{"compound": "ZnAl2Te3S", "space_group": "No. 1", "method": "ML-r2SCAN shifted to the HSE06 gap", "Δn at 589 nm": 0.083}